| Crystal | Symmetry | Functional | ΔH_f [eV per atom] |
|---|---|---|---|
| C16H8F3NS3 | P-1 | ML-r2SCAN+rVV10 | -0.10 |
| BaFe2Ge2 | I4/mmm | ML-r2SCAN meta-GGA | -0.25 |